Calculated results with some random noise added

compound & symmetry & case & functional & remark & result \\
\hline
hexagonal GaN & - & N_i-N_i & approximate HSE & - & transition level ε(0/1+) measured from the VBM 2.44 eV \\
B1 MgO & - & V_O-Al_Mg & approximate HSE & - & transition level ε(2+/3+) measured from the VBM 2.53 eV \\
hexagonal La2O3 & - & F_O-Al_La & approximate HSE & - & transition level ε(0/1+) measured from the VBM 4.7 eV \\
baddeleyite-type HfO2 & - & F_i-S_O & approximate HSE & S_O–F_i can rearrange into a lower defect & transition level ε(1-/1+) measured from the VBM 2.47 eV \\
zinc-blende Si0.5Ge0.5 & F-43m & V_Si-P_Ge, atomically ordered alloy & approximate HSE & - & transition level ε(0/1+) measured from the VBM -0.52 eV \\
ordered Hf0.5Zr0.5O2 & Pc & W_Hf center, atomically ordered alloy & approximate HSE & some electrons of W_Hf(-3) may be the host's own; some electrons of W_Hf(-4) may be the host's own & transition level ε(4-/3-) measured from the VBM 5.13 eV \\
diamond-cubic Ge & Fd-3m & vacancy of Ge next to interstitial F & approximate HSE & - & transition level ε(0/1+) measured from the VBM -0.18 eV \\
diamond (C) & - & Si_C-N_C & approximate HSE & - & transition level ε(1-/0) measured from the VBM 4.08 eV \\
4H-SiC & P63mc & V_Si-Ge_Si & approximate HSE & Ge_Si–v_Si(+1) can rearrange into a lower defect; Ge_Si–v_Si(0) can rearrange into a lower defect; Ge_Si–v_Si can rearrange into a lower defect; at or just beyond a band edge in HSE06 & transition level ε(0/1+) measured from the VBM 0.06 eV \\
α-Al2O3 & R-3c & Zn_Al-C_O & approximate HSE & C_O–Zn_Al(-2) is lower with its parts further apart; C_O–Zn_Al(-3) has rearranged away from the named sites & transition level ε(3-/2-) measured from the VBM 5.54 eV \\
zinc-blende ZnSe & F-43m & Li on Zn's site next to a vacancy of Zn & approximate HSE & Li_Zn–v_Zn can rearrange into a lower defect & transition level ε(2-/1-) measured from the VBM 0.76 eV \\
wurtzite AlN & P63mc & V_N-Li_Al & approximate HSE & - & transition level ε(2-/1-) measured from the VBM 5.59 eV \\